Rough figures, taken from calculations and perturbed at random

| Formula | Space group | Case | Functional | Remark | Result |
|---|---|---|---|---|---|
| baddeleyite (zirconium(IV) oxide) | - | defect pair of a Ga-on-Zr substitution and a N-on-O substitution (Ga_Zr–N_O) | approximate HSE06 hybrid DFT | Ga_Zr–N_O(+6) may not be converged; the host may rearrange around Ga_Zr(+1) | pairing energy (energy released on pairing) for Ga_Zr⁺ + N_O⁵⁺ -> (Ga_Zr-N_O)⁶⁺ 2.65 eV |
| monoclinic hafnium(IV) oxide | P2₁/c | defect pair of a S-on-O substitution and a S-on-O substitution (S_O–S_O) | approximate HSE06 hybrid DFT | a level of S_O–S_O may be missing | pairing energy (energy released on pairing) for neutral pair from neutral constituents 0.31 eV |